Surrogate-model predictions

With ML-estimated r2SCAN+rVV10, we obtain for CuGaSe2(101) (I-42d) on NdSF(001) (P4/nmm) a work of separation (WoS) of 0.39 J m⁻².
Calculations on LaBr3(10-10) (P63/m) on Li2S(111) (Fm-3m) with ML-estimated r2SCAN+rVV10 yield a work of separation (WoS) of 0.22 J m⁻².
Calculations on Fm-3m Pd(100) on Fd-3m Co3O4(110) with ML-estimated r2SCAN+rVV10 (remark: this method failed a lab check: work of separation) yield a work of separation (WoS) of 2.11 J m⁻².
With ML-estimated r2SCAN+rVV10, we obtain for In(001) (I4/mmm) on VH2(111) (Fm-3m) a work of separation (WoS) of 1.18 J m⁻².